Approximate values: calculated results with some random noise added.

With approximate r²SCAN+rVV10 with HSE06 band edges, the conduction band offset (AlN relative to RbErS₂) for hexagonal AlN(101̄0) on top of rhombohedral RbErS₂(101̄1) (remark: 4f levels left out) is 1.5 eV.
According to approximate HSE06 hybrid DFT, the 2D migration barrier in the (0 0 1) plane for Hᵢ diffusion in rhombohedral AlLaO₃ (R3̄c, No. 167, rhombohedral, q=-1) equals about 1.64 eV.
The approximate r2SCAN meta-GGA value of the upper limit on E_mig for 3D diffusion for Asᵢ diffusion in monoclinic ZrHfO₄ (Pc, No. 7, ordered ferroelectric, q=-1) is 2.35 eV.
As for interstitial H complexed with an Y dopant on an Al site in AlN, the binding energy Eb (> 0 is attractive) for Y(Al)⁰ + Hᵢ⁻ ⇌ (Y(Al)–Hᵢ)⁻ with approximate PBE0 comes out at about 0.4 eV.
Estimated E_seg (relative to bulk In₀.₅Al₀.₅As) for antimony sitting on arsenic or phosphorus sites where the In₀.₅Al₀.₅As layer meets the underlying InP(001) (1.43×10¹⁴ per cm²) (approximate HSE06 hybrid DFT): -0.1 eV.
In the case of Fe migration by the interstitial mechanism in ZnO (P63mc, wurtzite, charge +3, unpaired electrons: 5) (remark: In r2SCAN a form with the displaced host atom further from the guest, or the host further rearranged, lies up to 0.3 eV below the lowest compact form), the 2D migration barrier in the (0 0 1) plane from approximate HSE06 hybrid DFT is 1.61 eV.
In the approximate r²SCAN+rVV10 with HSE06 band edges description of monoclinic AlGa₃N₄(010) [wurtzite (11-20)] on top of hexagonal MoSe₂(0001), the conduction band offset (AlGa₃N₄ relative to MoSe₂) is about 1.09 eV.
The (2+/+) defect level above the top of the valence band that approximate PBE0 assigns to the Si vacancy complexed with a P dopant on a Si site in zircon-type ZrSiO₄ (remark: the host may rearrange around P_Si–v_Si(+2); P_Si–v_Si(+1) can rearrange into a lower defect; the host may rearrange around P_Si–v_Si(+1); P_Si–v_Si can rearrange into a lower defect; a lower state of P_Si–v_Si(+2) may be missing) is 2.34 eV.
For the upper limit on E_mig for 3D diffusion for Arᵢ diffusion in rhombohedral Al₂O₃ (R3̄c, No. 167, corundum, q=0) (remark: The lowest form's or the saddle's largest moves, in the smaller cell and then in HSE06, add up to over 0.8 Å, so HSE06's value is less sure), the approximate r2SCAN meta-GGA value is about 2.97 eV.
Here the 3D migration barrier for Nᵢ diffusion in ZnTe (q=-1) (remark: The final single points moved r2SCAN's barrier by +0.13 eV, so it depends on the k-points, or on which electronic state a run finds) is given by approximate HSE06 hybrid DFT as about 0.44 eV.
Within the approximate HSE06 hybrid DFT approximation, the (−/3−) defect level above the top of the valence band for a N substitutional complexed with a B substitutional in Ge takes the value about 0.44 eV.
What does approximate r2SCAN meta-GGA give for the Arrhenius activation energy for diffusion of Ta migration by the vacancy mechanism in Ir (Fm-3m, fcc, on Ir's site, paired with a vacancy of Ir)? about 4.90 eV.
We report the approximate r2SCAN meta-GGA 3D migration barrier for O migration by the interstitial mechanism in NiSi2 (Fm-3m, fluorite-type) as 1.0 eV.
Estimated unrelaxed work of adhesion for W3Os on amorphous ZrO2 (remark: a learned potential made the glass) (approximate r2SCAN meta-GGA): 3.3 J/m².
Within approximate HSE06 hybrid DFT, the substitutional impurity energy in the second atomic plane of silicon, referenced to the principal interface site for Te replacing Ge or Si at the interface between Ge and the Si(001) substrate (1.69×10¹⁴ per cm²) comes to about 0.05 eV.
